ML estimates

When the (201) surface plane of BeXeF₂ (C222₁) is calculated with ML-r2SCAN+rVV10, the VBM depth below vacuum is 7.22 eV.